Within ML-DFT (r2SCAN), Mg8RuGa2 [Immm] is found to have a position of the lowest plasmon resonance of 12.7 eV.

Within ML-DFT (r2SCAN), Nb3Al3SiAs4 [Pm] is found to have a stiffness coefficient c44 of 92.5 GPa.

W4Ir5Ga [Pmmm] was studied in ML-DFT (r2SCAN), where its optical dielectric constant (real part, 633 nm) equals 6.9.

Within ML-DFT (r2SCAN), CaNiGe2O6 [C2/c] is found to have a bandgap calculated with spin–orbit coupling (SOC) of 2.61 eV.